Estimates, from a fitted model

Columns: ML-estimated band gap [electronvolts]; ML-estimated linear thermal expansivity [×10⁻⁶ K⁻¹]
Li2GeHgSe4: 1.7 10.9
CsAg2Te0.92O0.08S6: 2.1 21.1
ZnIn2Se3.34Te0.66 (#121): 1.7 8.7
Zr0.6Ti0.4S3: 1.5 12.4
La0.98Ce0.02P3O9: 8.0 9.0
GaSb0.04N0.96: 2.4 3.9
MgSn0.25Pb0.75N2: 1.5 5.5
Se5 Tl2 Zn2: 1.4 11.7
O12 Sb2 Sr1 Y2 Zn3: 3.9 8.9
Ba2HfS3F2: 2.7 15.2
Si0.9Ge0.1O2: 7.7 11.7
Cu3 Fe2 Na1 S1 Se4: 0.66 16.0
Cd0.89Ni0.11S: 2.2 7.3
RbYSiO4: 6.7 10.6
Ca1.724H2.447Cl0.5Br0.5: 3.9 21.3
YTa0.7Nb0.3O4: 4.5 9.2